Surrogate-model predictions

1. strontium(111) bonded to B-terminated aluminum diboride (0001): estimated r²SCAN+rVV10 (remark: this method has passed no lab check, and failed one on pairs that react) work of interfacial separation per unit area 2.7 J/m²
2. cubic TmAu(110) with a tetragonal diplatinum silicide (112) overlayer: estimated r²SCAN+rVV10 interface separation energy 3.29 J/m²
3. Fd-3m MgSc2S4(110) on F-43m CdSe(110): estimated r²SCAN+rVV10 interface separation energy 0.65 J/m²
4. cubic NbRuSb(110) with a tetragonal barium orthoplumbate (001) overlayer: estimated r²SCAN+rVV10 interface separation energy 2.47 J/m²
5. tetragonal calcium hydride chloride (001) with a cubic palladium(100) overlayer: estimated r²SCAN+rVV10 (remark: this method failed a lab check: work of separation) interface separation energy 0.68 J/m²
6. rhombohedral KTbS2(10-14) with a tetragonal chromium dioxide (110) overlayer: estimated r²SCAN+rVV10 (remark: this method failed a lab check: work of separation) interface separation energy 0.87 J/m²
7. Fm-3m Pt(100) on Pm-3m KMgF3(100): estimated r²SCAN+rVV10 (remark: this method failed a lab check: work of separation) interface separation energy 0.61 J/m²
8. rhombohedral MgB9N(01-15) with a tetragonal tantalum dioxide (100) overlayer: estimated r²SCAN+rVV10 (remark: this method failed a lab check: work of separation) interface separation energy 1.61 J/m²
9. orthorhombic ScAlN2(110) [wurtzite (10-10)] with a monoclinic tantalum trisulfide (10-1) overlayer: estimated r²SCAN+rVV10 (remark: this method failed a lab check: work of separation) interface separation energy 0.85 J/m²
10. R-3m Ti8C5(01-15) on P212121 KAs(001): estimated r²SCAN+rVV10 (remark: this method failed a lab check: work of separation) interface separation energy 1.04 J/m²
11. tetragonal germanium dioxide (101) with a trigonal dititanium oxide (0001) overlayer: estimated r²SCAN+rVV10 (remark: this method failed a lab check: work of separation) interface separation energy 6.88 J/m²
12. I4/mcm Ta2Ni(110) on F-43m InP(111)B: estimated r²SCAN+rVV10 (remark: this method failed a lab check: work of separation) interface separation energy 3.66 J/m²